# Predictions of a model fitted to DFT for real and hypothetical materials (not calculations)

When NbScO3 (space group Pmmn) is calculated with ML-r2SCAN, the r2SCAN electronic dielectric constant is 7.60.
We ran ML-r2SCAN on Au4Mg5Ca (space group Cmmm) and found that its bulk resistivity at room temperature is 11.8 uOhm cm.
When scandium dissolved at low concentration in β-wolfram is calculated with ML-r2SCAN, the dissolution energy from the elemental solute is 0.52 eV.
When P4/nbm BaAl2Te4(100) on I-4 Cu2ZnSnSe4(001), fit 3 is calculated with ML-r2SCAN+rVV10 with HSE06 band edges, the hole barrier from BaAl2Te4 into Cu2ZnSnSe4 is -0.93 eV.
We ran ML-r2SCAN+rVV10 on Bi2Sr2Te5 (space group P-3m1) (calculated at 300 K) and found that its lattice thermal conductivity without isotope scattering is 1.72 W/m·K.
When a D03 Fe3Si(111)/λ-LaBO3(101) stack is calculated with ML-r2SCAN+rVV10 with HSE06 band edges (remark: this method failed a lab check), the n-SBH is 2.24 eV.
When rock-salt TbN(100) on a tetragonal ZnSiAs2(100) substrate, lattice match 3 is calculated with ML-r2SCAN+rVV10 with HSE06 band edges (remark: 4f levels left out), the hole barrier from TbN into ZnSiAs2 is -0.29 eV.
When the Ca0.5Sr0.5SnO3/LaSc0.75Al0.25O3 heterojunction, strained to SrTiO3 (001) is calculated with an ML model of a dielectric-dependent hybrid+SOC (remark: this method failed a lab check), the electron barrier from Sr0.5Ca0.5SnO3 into LaAl0.25Sc0.75O3 is 2.18 eV.
We ran ML-r2SCAN+rVV10 on LiSn4Sr12 (space group Im-3) and found that its bulk modulus B0 is 21.8 GPa.
When monolayer HfS2 on Cr(110) is calculated with ML-r2SCAN+rVV10, the Wad (unrelaxed) is 2.41 J/m2.
When a-As67S33 (at.%) is calculated with ML-r2SCAN+D3 (remark: a learned potential made the glass), the ΔEf is 0.04 eV/atom.
We ran ML-r2SCAN+D3 on a-As40Se60 (at.%) (remark: a learned potential made the glass) and found that its predicted Eg (without band tails) is 1.69 eV.
When the (001) surface of LuY8Mn7O24 (space group P-1) (from the bulk band edges) is calculated with ML-r2SCAN+U, the ionization energy is 3.98 eV.
We ran ML-DD-RSH-CAM with spin-orbit coupling on Tl4Te2Se3S (space group P1) and found that its predicted Eg is 0.84 eV.
When Nb3TeH2Br4Cl (space group P3m1) is calculated with ML-r2SCAN+rVV10, the predicted Eg is 0.95 eV.
We ran ML-r2SCAN+rVV10 on the (111) facet of SmRb3Sb2 (space group Ia-3) (remark: 4f levels left out) and found that its ionization energy is 2.53 eV.
When a single-layer MoTe2 channel with an a-Zr0.6Ta0.4O2.2 dielectric is calculated with ML-r2SCAN with hybrid band edges (remark: a learned potential made the glass; this method failed a lab check), the conduction band offset (CBO, Zr0.6Ta0.4O2.2 minus MoTe2) is 0.90 eV.
When the (101) facet of Rh2MgAs (space group P4/mmm) is calculated with ML-RPBE, the E_ads(H) from RPBE is -0.42 eV.
We ran ML-r2SCAN+rVV10 on BL TaNi2Se3 (remark: this method failed a lab check) and found that its interfacial work of separation is 0.343 J/m2.
We ran ML-r2SCAN on the (111) surface of Cs2HgRu(CN)6 (space group Fm-3m) and found that its ionization energy is 5.93 eV.
We ran ML-r2SCAN on the (101) surface of Ni2Pd3 (space group I4/mmm) and found that its work function is 4.63 eV.
When La2Se3O12 (space group C2/c) is calculated with ML-r2SCAN, the isotopically pure average lattice thermal conductivity at 300 K (r2SCAN, BTE) is 1.18 W/m·K.
We ran ML-HSE06 on Hg2Rb2TeS (space group P2_1) and found that its predicted Eg is 2.01 eV.
We ran ML-r2SCAN on NaLaMgTeO6 (space group P21/m) and found that its ion-clamped dielectric constant is 3.59.